Surrogate-model predictions

baddeleyite-type HfO₂, complex of a substitutional scandium impurity at the hafnium site and a substitutional nitrogen impurity at the oxygen site / estimated DFT-HSE06 (remark: shallow levels aren't counted) / transition level above valence band (+5/+4): 0.36 eV